Machine-learning estimates, not calculations

{"compound": "cubic GaAs", "system": "Ti–Si complex (Ti_Ga–Si_Ga)", "method": "estimated HSE", "remark": "shallow levels aren't counted", "transition level below conduction band (+2/+1) [eV]": 0.96}